orthorhombic Ba3SnGe3Se (Fmm2), vacancy-mediated germanium self-diffusion, ion charge: 1, path: the easiest / ML-HSE06 on a learned potential's paths / E_mig 1.09 eV
V-terminated V2AlC(0001) covered by Zn(0001) / ML-r²SCAN+rVV10 (remark: this method failed a lab check) / interfacial work of separation 3.47 J/m²
InPS4(100)/Ge(110) / ML-r²SCAN+rVV10 with HSE06 band edges / band offset VBM(InPS4) − VBM(Ge) -1.97 eV
non-crystalline Al2O3-SrO-TiO2-HfO2 (32.2 mol% SrO, 18.2 mol% TiO2 and 9.8 mol% HfO2, balance Al2O3) / ML-r²SCAN+rVV10 (remark: a learned potential made the glass) / density (d) 4.01 g/cm³
orthorhombic V7Zn8FeSnGe7 (Fddd), Zn–Ge antisite pair, charge: 0 / ML-r²SCAN / total energy change on exchanging the positions of two nearby atoms 0.17 eV
tetragonal lithium silver niobium sulfide LiAg2NbS4 (I-4) / ML-r²SCAN / rigidity modulus 10.2 GPa
monoclinic CaSnGeO5 (C2/c), (100) slab, from the bulk band edges / ML-HSE / ionization potential (IP) 8.12 eV
monoclinic C12H10Ag3I3N6 (C2/c) / ML-HSE / predicted electronic band gap 2.59 eV